Estimated by a model fitted to DFT

| Compound | Space group | System | Functional | Result |
|---|---|---|---|---|
| diamond cubic Si | Fd-3m | Ge on Si's site next to interstitial Cl | estimated HSE06 | energy lowering upon pairing, Ge_Si(0) + Cl_i(0) → Ge_Si–Cl_i(0) -0.05 eV |
| o-HfO2 | Pca21 | complex of substitutional B on the Hf sublattice and Mg in place of one Hf atom | ML-predicted HSE06 | binding energy evaluated at the conduction band's bottom -0.51 eV |
| α-Al2O3 | R-3c | complex of lithium at an aluminum site and a magnesium atom occupying an aluminum site | ML-HSE06 | pair binding energy (Li_Al(+1) + Mg_Al(0) → Li_Al–Mg_Al(+1)) 0.74 eV |
| wurtzite GaN | - | Ag on Ga's site next to S on N's site | estimated HSE06 | binding energy, neutral complex from neutral partners 3.26 eV |